Estimated by a model fitted to DFT

Formula; Functional; Remark; Work of separation (WoS) [J/m²]
HfH2(101) deposited on CsPbF3(100); ML-predicted r2SCAN+rVV10; this method failed a lab check: work of separation; 0.7